* orthorhombic HgTl4Cs4Ge3Te8 in Cmce: ML-r²SCAN+rVV10 effective hole mass 1.0 m0
* orthorhombic GaCdPSe in Pmm2, carriers: holes: ML-HSE06 with spin-orbit coupling where it matters, averaged at 300 K, over all directions average effective mass of holes with the HSE06 hybrid functional 0.4 m0
* cubic Ag2VAsF12 in Ia-3: ML-DFT (r2SCAN) effective hole mass 8 m0
* MgNbAl3Pb2O10 in I-43m: ML-DFT (r2SCAN) effective hole mass 3 m0
* orthorhombic CuH8C8NO6 in Cmc21: ML-r²SCAN+rVV10 effective hole mass 8 m0
* monoclinic Pb2Sn3CrMn8O21 in P21: ML-r²SCAN+U effective hole mass 7 m0
* Cs2Tl3Br5 in C2/m: ML-r²SCAN+rVV10 effective hole mass 1.9 m0
* PbMn2F6 in P-31m: ML-DFT (r2SCAN) effective hole mass 7 m0